ML estimates for materials that may not exist (not simulated directly).

When Ag₂HgGeTe₂S₂ (space group P1) is calculated with ML-r²SCAN+rVV10 (remark: without LO-TO splitting), the ω_max(Γ) is 359 1/cm.

We ran ML-r²SCAN+rVV10 on SrI₂ (space group Pnma) (remark: without LO-TO splitting) and found that its ω_max(Γ) is 137 1/cm.

When Ca2Li2O5 (space group P212121) is calculated with ML-r2SCAN (remark: without LO-TO splitting), the ω_max(Γ) is 884 1/cm.

When Ca₁₆La₃Mg₂Cu₇As₆Pd₃ (space group Cm) is calculated with ML-r2SCAN (remark: without LO-TO splitting), the ω_max(Γ) is 250 1/cm.

When La₃In₄ (space group Immm) is calculated with ML-r2SCAN (remark: without LO-TO splitting), the ω_max(Γ) is 154 1/cm.

We ran ML-r2SCAN on MgAl2SiAs4 (space group Pc) (remark: without LO-TO splitting) and found that its ω_max(Γ) is 404 1/cm.

When Y₂HfO₅ (space group Pnma) is calculated with ML-r2SCAN (remark: without LO-TO splitting), the ω_max(Γ) is 745 1/cm.

We ran ML-r2SCAN on Tl₄Pd₂O₉ (space group P-3c1) (remark: without LO-TO splitting) and found that its ω_max(Γ) is 561 1/cm.

When Y₆C₂Bi₃ (space group I4/mmm) is calculated with ML-r2SCAN (remark: without LO-TO splitting), the ω_max(Γ) is 521 1/cm.

When GdCrN₃ (space group Cm) is calculated with ML-r2SCAN (remark: without LO-TO splitting), the ω_max(Γ) is 978 1/cm.

When Rb4In2S5 (space group P-1) is calculated with ML-r²SCAN+rVV10 (remark: without LO-TO splitting), the ω_max(Γ) is 354 1/cm.

When Ca₅Fe₇Se₅O₇ (space group P2/m) is calculated with ML-r2SCAN (remark: without LO-TO splitting), the ω_max(Γ) is 573 1/cm.

We ran ML-r²SCAN+U on FeV2O6 (space group C2/m) (remark: without LO-TO splitting) and found that its ω_max(Γ) is 915 1/cm.

When KGeAu₇Se₆S₄ (space group C2/c) is calculated with ML-r²SCAN+rVV10 (remark: without LO-TO splitting), the ω_max(Γ) is 367 1/cm.

When Mg₄La₂S₆O₂₅ (space group P-3) is calculated with ML-r2SCAN (remark: without LO-TO splitting), the ω_max(Γ) is 1259 1/cm.

We ran ML-r2SCAN on Ag₂In₂GeO₆ (space group C2/m) (remark: without LO-TO splitting) and found that its ω_max(Γ) is 648 1/cm.

We ran ML-r²SCAN+rVV10 on LiCa₂IBr₂ClF (space group P-1) (remark: without LO-TO splitting) and found that its ω_max(Γ) is 404 1/cm.

We ran ML-r2SCAN on HfNbO₄ (space group C2/m) (remark: without LO-TO splitting) and found that its ω_max(Γ) is 827 1/cm.

We ran ML-r2SCAN on ScGa3Nb12O36 (space group Cm) (remark: without LO-TO splitting) and found that its ω_max(Γ) is 938 1/cm.

We ran ML-r2SCAN on PbMg₇Zn₅₆O₆₄ (space group Cm) (remark: without LO-TO splitting) and found that its ω_max(Γ) is 611 1/cm.

When NaSi6P6N3 (space group I4mm) is calculated with ML-r2SCAN (remark: without LO-TO splitting), the ω_max(Γ) is 930 1/cm.

When SrLaLuO₄ (space group I4mm) is calculated with ML-r2SCAN (remark: without LO-TO splitting), the ω_max(Γ) is 587 1/cm.

We ran ML-r²SCAN+rVV10 on Sr2CaAs2 (space group Ibam) (remark: without LO-TO splitting) and found that its ω_max(Γ) is 256 1/cm.

When Rb(O₂)₄ (space group C2/m) is calculated with ML-r2SCAN (remark: without LO-TO splitting), the ω_max(Γ) is 1575 1/cm.

When MgCd₂S₃ (space group Cc) is calculated with ML-HSEsol (remark: without LO-TO splitting), the ω_max(Γ) is 349 1/cm.

When Ba4Ca3ThS9 (space group R-3m) is calculated with ML-r²SCAN+rVV10 (remark: without LO-TO splitting), the ω_max(Γ) is 309 1/cm.

When KRaBP₂O₈ (space group Cc) is calculated with ML-r²SCAN0 (remark: without LO-TO splitting), the ω_max(Γ) is 1312 1/cm.

We ran ML-r2SCAN on Fe₂MoN₃ (space group Cmc2₁) (remark: without LO-TO splitting) and found that its ω_max(Γ) is 755 1/cm.

When Rb₂NaInO₃ (space group Cmme) is calculated with ML-r2SCAN (remark: without LO-TO splitting), the ω_max(Γ) is 591 1/cm.

We ran ML-r²SCANh on Sr3Ga2S6 (space group R-3) (remark: without LO-TO splitting) and found that its ω_max(Γ) is 405 1/cm.

We ran ML-HSEsol on CaCdS₂ (space group I-42d) (remark: without LO-TO splitting) and found that its ω_max(Γ) is 314 1/cm.

When NdCuMgSe3 (space group P21/m) is calculated with ML-r2SCAN (remark: without LO-TO splitting), the ω_max(Γ) is 252 1/cm.